{"compound": "Zr8TiSi8Sn7O48", "space_group": "R-3", "system": "(11-26) surface plane", "method": "ML-RPBE", "RPBE ΔE_ads(*H) [eV]": -0.8}
{"compound": "Bi2Rh2Pt", "space_group": "C2/c", "method": "ML-DFT-r2SCAN", "ΔEf [eV/atom]": -0.1}
{"compound": "RbBi(SO4)2", "space_group": "R3m", "method": "ML-DFT-r2SCAN", "effective hole mass [m_0]": 4}
{"compound": "Al6Ge3Te8S4", "space_group": "C2", "method": "ML-DFT-HSE06", "high-frequency dielectric constant": 7.5}
{"compound": "Bi2RhSbO7", "space_group": "Imma", "method": "ML-DFT-r2SCAN", "high-frequency dielectric constant": 6.8}
{"compound": "C4H16I4N2O2Hf", "space_group": "P21/c", "system": "(100) surface plane, from the bulk band edges", "method": "ML-DFT-HSE06", "ionization potential (IP) [eV]": 6.1}
{"compound": "Sm2O2S (01-11) with a TaRu (110) overlayer", "method": "ML-r2SCAN+rVV10", "remark": "this method failed a lab check", "work of separation [J m-2]": 1.9}
{"compound": "In0.125Ga0.875As/In0.25Al0.75As on InP(001)", "method": "ML-HSE06 + spin-orbit coupling", "remark": "this method failed a lab check", "electron barrier from In0.125Ga0.875As into In0.25Al0.75As [eV]": 0.7}
{"compound": "CsNbO(SO4)2", "space_group": "Pnma", "method": "ML-DFT-r2SCAN", "mean linear CTE at 300 K [ppm/K]": 20}
{"compound": "Zn3Ir7", "space_group": "Im-3m", "system": "paired Zn-on-Ir and Ir-on-Zn antisites, charge: 0", "method": "ML-DFT-r2SCAN", "total energy change on exchanging the positions of two nearby atoms [eV]": 0.2}
{"compound": "Sr2InWO6", "space_group": "P21/c", "method": "ML-r2SCAN and HSE06", "high-frequency dielectric constant": 4.3}
{"compound": "SrHfO3/PbHfxSn1−xO3 (x = 0.5) interface, coherently strained to (001)-oriented SrZr0.5Hf0.5O3", "method": "an ML model of a dielectric-dependent hybrid + spin-orbit coupling", "remark": "this method failed a lab check", "electron barrier from SrHfO3 into PbHf0.5Sn0.5O3 [eV]": -1.9}
{"compound": "CoMo2S4", "space_group": "C2/m", "method": "ML-DFT-r2SCAN", "compression modulus [GPa]": 106}
{"compound": "double-layer CoC4N2H8O4", "method": "ML-r2SCAN+rVV10", "remark": "this method failed a lab check", "work of separation [J m-2]": 0.49}
{"compound": "CuZnF4", "space_group": "I4/mcm", "method": "ML-r2SCAN+U", "ΔEf [eV/atom]": -2.2}
{"compound": "YMg2Al4Cu2Ni3", "space_group": "P3m1", "method": "ML-DFT-r2SCAN", "plasma energy [eV]": 4.9}